Surrogate-model predictions

At the ML-r²SCAN level, Ta_i migration in 4H-silicon carbide (charge state +1) shows a migration barrier of 2.25 eV.
According to estimated r²SCAN, Ga_i migration in orthorhombic disilicon dinitride oxide (charge state 0) has a migration barrier of 0.7 eV.